Approximate values from a learned model for real and hypothetical materials

ML-r²SCAN run on Al7 Rh2 (P-3m1, no. 164) finished: interband ε2 (2 eV) = 24
ML-r²SCAN run on Al1 Au2 Mg1 Pt2 Sc2 (P-4m2, no. 115) finished: interband ε2 (2 eV) = 6.5
ML-r²SCAN run on Cu1 Rh1 (P-6m2, no. 187) finished: interband ε2 (2 eV) = 24
ML-r²SCAN run on K6 S8 Tm1 (Fm-3m, no. 225) finished: interband ε2 (2 eV) = 0.21
ML-r²SCAN run on Co6 Mo1 Nb1 (P4/mmm, no. 123) finished: interband ε2 (2 eV) = 52
ML-r²SCAN run on Au5 In4 Mg1 (P1, no. 1) finished: interband ε2 (2 eV) = 19
ML-r²SCAN run on YCoTi4 (I4/mmm) finished: interband ε2 (2 eV) = 23
ML-r²SCAN run on Ag1 Ca13 La2 Mg13 Zn2 (P-4m2, no. 115) finished: interband ε2 (2 eV) = 9
ML-r²SCAN run on In1 Pt5 Sn1 (P4/mmm, no. 123) finished: interband ε2 (2 eV) = 28
ML-r²SCAN run on Pt2 Sn2 Sr1 (P-4m2, no. 115) finished: interband ε2 (2 eV) = 12
ML-r²SCAN run on Au1 C1 N1 P1 Sn4 (Cm, no. 8) finished: interband ε2 (2 eV) = 19
ML-r²SCAN run on Nb6Fe20Pt5Rh9 (I4/mmm) finished: interband ε2 (2 eV) = 29